Estimated by a model fitted to DFT

According to ML-r2SCAN+rVV10, P42/mnm MoO2(100) on P-3m1 PtS2(0001) (remark: this method failed a lab check: work of separation) has an interface separation energy of 0.23 J m⁻².
According to ML-r2SCAN+rVV10, a Sb(0001)/CaZn2As2(10-11) junction (remark: this method failed a lab check: work of separation) has an interface separation energy of 0.45 J m⁻².
According to ML-r2SCAN+rVV10, a Ni3Si(111)/BaSe3(100) junction (remark: this method failed a lab check: work of separation) has an interface separation energy of 1.83 J m⁻².
At the ML-r2SCAN+rVV10 level, a BAs(110)/SiO2(100) (P41212) junction shows an interface separation energy of 2.27 J m⁻².
According to ML-r2SCAN+rVV10, a BaZrO3(100)/rhombohedral CuAlO2(01-12) junction has an interface separation energy of 1.66 J m⁻².
At the ML-r2SCAN+rVV10 level, a VB2(10-12)/AlInAs2(001) [zincblende (100)] junction (remark: this method failed a lab check: work of separation) shows an interface separation energy of 2.32 J m⁻².
At the ML-r2SCAN+rVV10 level, InTaO4(−111) with a Re(0001) overlayer (remark: this method failed a lab check: a work of adhesion's change between two substrates) shows a work of interfacial separation per unit area of 1.54 J m⁻².
According to ML-r2SCAN+rVV10, a Ru5Si3(100)/ScGe(010) junction has an interface separation energy of 3.59 J m⁻².
According to ML-r2SCAN+rVV10, a ScPt3(110)/AgCd2GaS4(100) junction (remark: this method failed a lab check: work of separation) has an interface separation energy of 2.13 J m⁻².
At the ML-r2SCAN+rVV10 level, a Mo3Ge(110)/Cr2AlC(0001) junction shows an interface separation energy of 5.09 J m⁻².
According to ML-r2SCAN+rVV10, a FeNi(001)/Pd2Si(10-10) junction has an interface separation energy of 3.8 J m⁻².
According to ML-r2SCAN+rVV10, Pnma GaO2H(100) on P-3m1 BaMg2P2(0001) has an interface separation energy of 0.72 J m⁻².
According to ML-r2SCAN+rVV10, a Bi2S3(100)/Ba3As2O8(01-12) junction has an interface separation energy of 0.54 J m⁻².
According to ML-r2SCAN+rVV10, a hexagonal Co(0001)/NiSi2(111) junction has an interface separation energy of 3.43 J m⁻².
According to ML-r2SCAN+rVV10, a Ru7B3(10-10)/V2C(010) junction has an interface separation energy of 5.09 J m⁻².
According to ML-r2SCAN+rVV10, a CuS2(100)/tetragonal ZrO2(001) junction (remark: this method failed a lab check: work of separation) has an interface separation energy of 0.38 J m⁻².
According to ML-r2SCAN+rVV10, a RbHoO2(10-14)/SrCl2(110) junction has an interface separation energy of 0.57 J m⁻².
According to ML-r2SCAN+rVV10, Ti-terminated Ti3SiC2(0001) with a K(110) overlayer (remark: this method has passed no lab check, and failed one on pairs that react) has a work of interfacial separation per unit area of 0.83 J m⁻².
According to ML-r2SCAN+rVV10, a ZnAl2Te4(100)/CdGeAs2(100) junction has an interface separation energy of 1.34 J m⁻².
At the ML-r2SCAN+rVV10 level, a LaMg2(100)/BiOI(001) junction (remark: this method failed a lab check: work of separation) shows an interface separation energy of 0.62 J m⁻².
According to ML-r2SCAN+rVV10, a WSi2(110)/CsAgO(110) junction (remark: this method failed a lab check: work of separation) has an interface separation energy of 0.91 J m⁻².
According to ML-r2SCAN+rVV10, a CaGeN2(001)/ZnGa2Se4(100) junction has an interface separation energy of 1.95 J m⁻².
At the ML-r2SCAN+rVV10 level, P6/mmm ZrB2(11-20) on P4/mmm NbRu(101) shows an interface separation energy of 4.57 J m⁻².
At the ML-r2SCAN+rVV10 level, Immm K2PtS2(011) on R-3m CuRhO2(11-20) shows an interface separation energy of 1.07 J m⁻².
According to ML-r2SCAN+rVV10, Pm-3m BaSnO3(100) on P21/c XeF3(11-1) has an interface separation energy of 0.83 J m⁻².
According to ML-r2SCAN+rVV10, a LaNi2(110)/tetragonal HfO2(001) junction (remark: this method failed a lab check: work of separation) has an interface separation energy of 1.69 J m⁻².
According to ML-r2SCAN+rVV10, Pnnm PtO2(010) on P212121 GeF2(011) has an interface separation energy of 1.49 J m⁻².
According to ML-r2SCAN+rVV10, P6/mmm YCu5(10-10) on Pm-3m AuZn(110) has an interface separation energy of 2.78 J m⁻².
At the ML-r2SCAN+rVV10 level, BaWO4(101) with a La(111) overlayer (remark: this method failed a lab check: a work of adhesion's change between two substrates) shows a work of interfacial separation per unit area of 0.86 J m⁻².
At the ML-r2SCAN+rVV10 level, a V3B2(110)/Ti3AlN(100) junction shows an interface separation energy of 4.21 J m⁻².
At the ML-r2SCAN+rVV10 level, P-3m1 Ta2C(01-11) on P4/mbm Nb3B2(110) shows an interface separation energy of 4.33 J m⁻².
According to ML-r2SCAN+rVV10, a CaTiO3(100)/Bi4Si3O12(110) junction has an interface separation energy of 0.85 J m⁻².